Estimated by a model fitted to DFT

Q: What does estimated r²SCAN+rVV10 give for P63/mmc Mg(0001) on Im-3m Nb(111)?
A: The ideal work of separation (W_sep) is 2.38 J m⁻².

Q: What does estimated r²SCAN+rVV10 give for P6/mmm ScB2(10-11) on F-43m AlSb(111)A (remark: this method failed a lab check: work of separation)?
A: The ideal work of separation (W_sep) is 1.7 J m⁻².

Q: What does estimated r²SCAN+rVV10 give for Pm-3m Pd3Sn(100) covered by R-3 Pd20Te7(01-12)?
A: The ideal work of separation (W_sep) is 2.79 J m⁻².

Q: What does estimated r²SCAN+rVV10 give for Pna21 BiInO3(100) covered by Pm-3m ZrRu(110) (remark: this method failed a lab check: work of separation)?
A: The ideal work of separation (W_sep) is 3.17 J m⁻².

Q: What does estimated r²SCAN+rVV10 give for P212121 BaSiO3(001) covered by Pna21 BeSiN2(100)?
A: The ideal work of separation (W_sep) is 2.58 J m⁻².

Task: estimate the estimated r²SCAN+rVV10 result for Fd-3m Ge(111) covered by P4/mbm Nb3B2(111) (remark: this method failed a lab check: work of separation).
Answer: ideal work of separation (W_sep) 3.03 J m⁻²

Q: What does estimated r²SCAN+rVV10 give for P63/mmc Al5C3N(0001) covered by Fm-3m CdF2(111)?
A: The ideal work of separation (W_sep) is 0.89 J m⁻².

Task: estimate the estimated r²SCAN+rVV10 result for Pca21 ZrO2(100) covered by I41md TaP(001) (remark: this method failed a lab check: work of separation).
Answer: ideal work of separation (W_sep) 2.94 J m⁻²

Task: estimate the estimated r²SCAN+rVV10 result for Pnma MoO3(100) on P4/nmm NaMgAs(101).
Answer: ideal work of separation (W_sep) 0.96 J m⁻²

Task: estimate the estimated r²SCAN+rVV10 result for P63/mmc Cr2AlC(0001) on I4/mcm Ta2Ni(110).
Answer: ideal work of separation (W_sep) 5.73 J m⁻²

Task: estimate the estimated r²SCAN+rVV10 result for Pm-3m NbIr3(100) on F-43m ScPtSb(100) (remark: this method failed a lab check: work of separation).
Answer: ideal work of separation (W_sep) 3.25 J m⁻²

Q: What does estimated r²SCAN+rVV10 give for P4/mbm KAlF4(001) covered by Fm-3m PbF2(111)?
A: The ideal work of separation (W_sep) is 0.19 J m⁻².